Machine-learning estimates for real and hypothetical materials (not calculations).

orthorhombic Be₂Tl₃Ga₃Br₁₆ [Cmcm] by ML-r2SCAN+rVV10 shifted to the HSE06 gap → refractive index extrapolated to infinite wavelength 1.92
triclinic Mn₂V₃Mo(PO₄)₆ [P1] by ML-r2SCAN+U shifted to the HSE06 gap → refractive index extrapolated to infinite wavelength 1.84
monoclinic Si₃O₄N₂H₂ [Cc] by ML-r2SCAN+rVV10 shifted to the HSE06 gap → refractive index extrapolated to infinite wavelength 1.567
orthorhombic calcium tetrafluoroborate [Fddd] by ML-r2SCAN shifted to the HSE06 gap → refractive index extrapolated to infinite wavelength 1.370